Surrogate-model predictions

{"compound": "polar orthorhombic HfO2", "system": "Ca on Hf's site next to Ca on Hf's site", "method": "surrogate HSE06", "remark": "shallow levels aren't counted", "-2/-4 ionization level above the VBM [eV]": 1.77}
{"compound": "quartz-type GeO2", "system": "K at an interstitial site as a nearest neighbour of Ti substituting for Ge", "method": "ML-estimated HSE06", "remark": "shallow levels aren't counted", "+1/-1 ionization level above the VBM [eV]": 4.79}